Crystal & Space group & Case & Method & Remark & Formation energy in the 0 charge state with the Fermi level at the valence band maximum [eV] \\
\hline
Ba2Ge4Se7Te3 & #155 & La_Ba, at the chemical potential limit most favorable to the defect & ML-r²SCAN+rVV10 with HSE06 band edges & further charges may be stable & 1.4 \\
BaSiP2 & I-42d & Ba on P's site, in the growth that favours it most & ML-r²SCAN with HSE06 band edges & further charges may be stable & 3.8 \\
hexagonal InAs & P6$_{3}$mc & neodymium dopant on an indium site, in the growth environment that most promotes this defect & ML-r²SCAN+rVV10 with HSE06 band edges & further charges may be stable & 1.8 \\
CuO2Sc & #166 & H_i, at the chemical potential limit most favorable to the defect & ML-r²SCAN with HSE06 band edges & further charges may be stable & 1.8 \\
Na2SO4 & Fddd & Yb on Na's site, in the growth that favours it most & ML-r²SCAN with HSE06 band edges & further charges may be stable & 3.1 \\
Ca2O3Ra & #71 & Gd_Ca, at the chemical potential limit most favorable to the defect & ML-r²SCAN with HSE06 band edges & further charges may be stable & 0.5 \\
In8SbAs7 & P1 & interstitial Sb, in the growth that favours it most & ML-r²SCAN with HSE06 band edges & further charges may be stable & 2.8 \\
TaVO5 & P21/c & Co on Ta's site, in the growth that favours it most & ML-r²SCAN with HSE06 band edges & further charges may be stable & 3.9 \\
LiMoO4Rb & #9 & Ca_Li, at the chemical potential limit most favorable to the defect & ML-r²SCAN with HSE06 band edges & further charges may be stable & 1.9 \\
BrHOSn & #144 & Se_Br, at the chemical potential limit most favorable to the defect & ML-r²SCAN with HSE06 band edges & further charges may be stable & 1.3 \\
AsGe & #216 & Al_Ge, at the chemical potential limit most favorable to the defect & ML-r²SCAN with HSE06 band edges & further charges may be stable & 0.7 \\
Ga2Al4O9 & Pbam & Ga vacancy, in the growth that favours it most & ML-r²SCAN with HSE06 band edges & further charges may be stable & 6.0 \\
I4NNbOW & #1 & W_Nb, at the chemical potential limit most favorable to the defect & ML-r²SCAN with HSE06 band edges & further charges may be stable & 0.7 \\
BaF4Ge & #129 & Sb_Ge, at the chemical potential limit most favorable to the defect & ML-r²SCAN+rVV10 with HSE06 band edges & further charges may be stable & 1.7 \\
P2Si & #55 & H_i, at the chemical potential limit most favorable to the defect & ML-r²SCAN+rVV10 with HSE06 band edges & further charges may be stable & 1.9 \\
As2CaGa2 & #166 & B_As, at the chemical potential limit most favorable to the defect & ML-r²SCAN with HSE06 band edges & further charges may be stable & 1.9 \\
Al2CdGeP4 & #121 & P_i, at the chemical potential limit most favorable to the defect & ML-r²SCAN+rVV10 with HSE06 band edges & further charges may be stable & 3.0 \\
AlSb & F-43m & Ti on Al's site, in the growth that favours it most & ML-r²SCAN+rVV10 with HSE06 band edges & further charges may be stable & 1.7 \\
Sr4Sb2O & I4/mmm & Sr vacancy, in the growth that favours it most & ML-r²SCAN+rVV10 with HSE06 band edges & further charges may be stable & 2.1 \\
Ga2Te5 & #87 & Se_Te, at the chemical potential limit most favorable to the defect & ML-r²SCAN+rVV10 with HSE06 band edges & further charges may be stable & 0.2 \\
B3O6Y & #72 & Zr_Y, at the chemical potential limit most favorable to the defect & ML-r²SCAN with HSE06 band edges & further charges may be stable & 1.9 \\
BeMgP4Sn2 & #82 & Sb_Sn, at the chemical potential limit most favorable to the defect & ML-r²SCAN with HSE06 band edges & further charges may be stable & 1.5 \\
CuKS & #62 & Cr_Cu, at the chemical potential limit most favorable to the defect & ML-r²SCAN+rVV10 with HSE06 band edges & further charges may be stable & 2.3 \\
Ba2CuInS4 & Pna21 & In vacancy, in the growth that favours it most & ML-r²SCAN with HSE06 band edges & further charges may be stable & 1.8 \\